| Crystal | Space group | Method | Hole mass (along c) [m_e] |
|---|---|---|---|
| MgCuPt<sub>2</sub>O<sub>6</sub> | Cmmm | ML-r²SCAN+U | 1.08 |